Within ML-hybrid DFT (HSE06), NiIrVO₆ (C2/c) is found to have an electronic permittivity of 10.

NaLi₃Sr₂S₄ (P4/nmm) was studied in ML-DFT (r2SCAN), where its electronic permittivity by r2SCAN equals 4.0.

Within ML-DFT (r2SCAN), Na₂LiGaI₄ (P2/m) is found to have an electronic permittivity of 4.2.

Within ML-DFT (r2SCAN), Mg2P3(AsF4)4F9 (P3) is found to have an electronic permittivity by r2SCAN of 2.1.

Within ML-hybrid DFT (HSE06), Na₂MgSi₂O₆ (Fdd2) is found to have an electronic permittivity of 2.3.

Pr₇BiO₈I₈ (Fdd2) was studied in ML-PBEsol+U, where its electronic permittivity equals 5.1.

Within ML-DFT (r2SCAN), YIn(AsO₄)₂ (P-42₁c) is found to have an electronic permittivity of 3.6.

Ta₂VO₆ (C2/m) was studied in ML-r²SCAN+U and HSE06, where its electronic permittivity equals 4.2.

Mg₄V₆Bi₁₂S (I-43m) was studied in ML-hybrid DFT (HSE06), where its electronic permittivity equals 17.

LuBiO₄ (C2/c) was studied in ML-hybrid DFT (HSE06), where its electronic permittivity equals 5.0.

Within ML-r²SCANh, RbYO₂ (P6₃/mmc) is found to have an electronic permittivity of 3.3.

Within ML-DFT (r2SCAN), Na4Zn2Si3SeS9 (Pc) is found to have an electronic permittivity of 4.0.

Ag2HgGeS4 (Pc) was studied in ML-DFT (r2SCAN), where its electronic permittivity equals 7.4.

MgZn₂Cd₃Se₆ (R3) was studied in ML-hybrid DFT (HSE06), where its electronic permittivity equals 5.7.

Ca₄ZnTi₁₀O₂₅ (Ccc2) was studied in ML-DFT (r2SCAN), where its electronic permittivity equals 4.7.

Within ML-r²SCAN and HSE06, K₃ErSi₂O₇ (Pc) is found to have an electronic permittivity of 2.6.

Within ML-DFT (r2SCAN), Na6InGa7Ag2B8F46 (P-1) is found to have an electronic permittivity by r2SCAN of 2.2.

Sr2AlBiO6 (P21/c) was studied in ML-hybrid DFT (HSE06), where its electronic permittivity equals 4.2.

NiMoO₄·H₂O (C2/c) was studied in ML-r²SCAN+U and HSE06, where its electronic permittivity equals 3.4.

Within ML-hybrid DFT (HSE06), Ag₂GeS₃ (P2₁/c) is found to have an electronic permittivity of 6.0.

Within ML-r²SCAN+U and HSE06, HfNi₂ScO₆ (R3) is found to have an electronic permittivity of 6.0.

WFeO₄ (I4₁md) was studied in ML-r²SCAN and HSE06, where its electronic permittivity equals 5.8.

LiInSnO₄ (P4₁22) was studied in ML-DFT (r2SCAN), where its electronic permittivity equals 3.6.

Cu₁₆Te₈Pb₁₆Se₃S₂₁ (C2) was studied in ML-DFT (r2SCAN), where its electronic permittivity by r2SCAN equals 15.